Machine-learning estimates for real and hypothetical materials.

[ML-r²SCAN] SnCrO4 (space group P21/c): predicted least direct gap slope with log volume = -1.0 eV
[ML-r²SCAN] La3MnGaS7 (space group P63, #173): predicted least direct gap slope with log volume = 0.5 eV
[ML-r²SCAN] LiSiB6 (space group Imma, #74): predicted least direct gap slope with log volume = 1.5 eV
[ML-r2SCAN+rVV10] Si4H6N11NaO2 (space group C2/c, #15): predicted least direct gap slope with log volume = -3.0 eV
[ML-r2SCAN+rVV10] ordered Ba0.25Sr0.75TiO3 (space group Im-3m, #229): predicted least direct gap slope with log volume = -2.1 eV
[ML-r²SCAN] DySeF (space group P4/nmm) (remark: 4f levels left out): predicted least direct gap slope with log volume = 3.0 eV
[ML-r2SCAN+U] V4S3Cl9 (space group P-4m2): predicted least direct gap slope with log volume = 0.3 eV
[ML-r²SCAN] Li2AuCrF6 (space group C2/m, #12): predicted least direct gap slope with log volume = 1.0 eV
[ML-r2SCAN+U+rVV10] Tl3Mo2F9 (space group P63/mmc): predicted least direct gap slope with log volume = -0.1 eV
[ML-r2SCAN+U] La6Ti3Bi2SbO21 (space group P6322, #182): predicted least direct gap slope with log volume = 0.2 eV
[ML-r²SCAN] InGa3(PO4)6 (space group R3): predicted least direct gap slope with log volume = -0.6 eV
[ML-r2SCAN+U] MgGeF6 (magnesium hexafluorogermanate) (space group P-31c, #163): predicted least direct gap slope with log volume = -3.4 eV